Al0.125Ga0.875N/In0.1875Al0.5Ga0.3125N on In0.125Ga0.875N(0001)
functional: ML-HSE06 + SOC
remark: this method failed a lab check
electron barrier from the first layer into the second: -0.06 eV

HgCdS (37.5% Hg)/MgSSe (75% Se) heterostructure (substrate: GaAs(001))
functional: ML-HSE06 + SOC
remark: this method failed a lab check
electron barrier from the first layer into the second: 1.67 eV

Al₀.₅₆₂₅Ga₀.₄₃₇₅As₀.₃₁₂₅Sb₀.₆₈₇₅/In₀.₁₂₅Al₀.₆₈₇₅Ga₀.₁₈₇₅Sb heterostructure (substrate: In₀.₃₁₂₅Ga₀.₆₈₇₅Sb(001))
functional: ML-HSE06 + SOC
remark: this method failed a lab check
electron barrier from the first layer into the second: 0.40 eV

InGaP (25% In)/AlGaAs (18.75% Al) heterostructure (substrate: AlAs₀.₈₁₂₅P₀.₁₈₇₅(110))
functional: ML-HSE06 + SOC
remark: this method failed a lab check
electron barrier from the first layer into the second: -0.08 eV